Neural-network predictions for materials that may not exist.

ML-r2SCAN+rVV10 gives Fm-3m MgS(100) on F-43m LiAlSi(100) (remark: this method failed a lab check) a W<sub>sep</sub> of 0.69 J/m².
ML-r²SCAN predicts that W3Mo on amorphous SiO2 (remark: a learned potential made the glass; this method failed a lab check) has an effective work function of the metal on the dielectric of 4.10 eV.